Machine-learning estimates, not calculations

Formula & System & Functional & Remark & Transition level above valence band (+1/0) [eV] \\
\hline
monoclinic HfO2 & (Ni_Hf–W_Hf) defect complex & surrogate HSE & shallow levels aren't counted & 1.21 \\